{"compound": "Cu2CdGeSe2S2", "space_group": "#42", "system": "Sb atom occupying a Ge lattice site (Sb_Ge)", "method": "ML-DFT-HSE06", "remark": "further charges may be stable", "trap level Et − Ev (-/0) [eV]": 1.20}
{"compound": "Fd-3m MgSc2S4(110) on Fddd Sc2Te3(001)", "method": "ML-r2SCAN+rVV10 with HSE06 band edges", "valence band offset ΔEv (positive if lower in the substrate) [eV]": -2.20}
{"compound": "amorphous Si75Zr21Ta4 oxide", "method": "ML-DFT-r2SCAN", "remark": "a learned potential made the glass", "ε(0)": 5.97}
{"compound": "W10Ga2C9", "space_group": "#187", "system": "neutral Ga vacancy (V_Ga), Ga-rich regime", "method": "ML-DFT-r2SCAN", "formation energy [eV]": 0.88}
{"compound": "cubic CsPbF3(100) covered by tetragonal W5Si3(100)", "method": "ML-r2SCAN+rVV10", "remark": "this method failed a lab check", "work of separation W_sep [J/m²]": 1.02}
{"compound": "bilayer of VAgBi2Se6", "method": "ML-r2SCAN+rVV10", "remark": "this method failed a lab check", "ideal work of separation [J/m²]": 0.352}
{"compound": "Ca2SnO4", "space_group": "Pbca", "system": "(001) surface", "method": "ML-DFT-r2SCAN", "E_vac − E_VBM [eV]": 4.73}
{"compound": "Hf2(CN2)N2", "space_group": "#62", "system": "absolute temperature 300 K", "method": "ML-DFT-r2SCAN", "lattice thermal conductivity without isotope scattering [W/(m·K)]": 3.5}
{"compound": "SrYAgSe3", "space_group": "P21/m", "system": "(100) surface, from the bulk band edges", "method": "ML-r2SCAN+rVV10", "E_vac − E_VBM [eV]": 5.16}
{"compound": "Ca5Pd3 (101)", "space_group": "#140", "method": "ML-DFT-r2SCAN", "WF [eV]": 2.85}
{"compound": "Ta2Tc3", "space_group": "I4/mmm", "system": "(112) surface", "method": "ML-DFT-r2SCAN", "surface energy [J/m²]": 3.19}
{"compound": "Sr4P2O", "space_group": "#139", "system": "native P interstitial (P_i)", "method": "ML-r2SCAN+rVV10 with HSE06 band edges", "remark": "further charges may be stable", "trap level Et − Ev (-/0) [eV]": 0.98}